Approximate values: calculated results with some random noise added.

In the approximate r2SCAN description of migration of the Zn_Nb–V_Nb pair in bcc niobium metal (Im3̄m), the energy of the highest saddle point for an impurity jump is 0.97 eV.
The approximate r²SCAN+rVV10 with HSE06 band edges functional places the ΔE_v (WS₂ relative to InGaP₂) for WS₂ (0001)/InGaP₂ (112) [zincblende (110)] at about -0.09 eV.
Question: For migration of the F_O–V_O pair in tetragonal zirconium oxide (P4₂/nmc, q=+3) (remark: The guest and the vacancy have formal charges of one sign, so they may repel, and be kept together only by the definition), what is the energy barrier for migration within the (0 0 1) plane in approximate r2SCAN? Answer: about 0.02 eV.
Within approximate r2SCAN, the energy barrier for three-dimensional migration for migration of the Pt_Rh–V_Rh pair in fcc metallic rhodium (Fm3̄m) comes to 1.8 eV.
If you need the E_CBM - E(−/2−) for O on N's site next to a vacancy of N in beta-Si3N4 (P63/m) (remark: O_N–v_N(-2) has rearranged away from the named sites), approximate HSE06 gives 1.77 eV.
We report the approximate r2SCAN 3D migration energy E_m (upper bound) for Taᵢ migration in wurtzite gallium(III) nitride (P6₃mc, q=+3) (remark: In r2SCAN a form with the displaced host atom further from the guest, or the host further rearranged, lies up to 0.2 eV below the lowest compact form) as 2.1 eV.
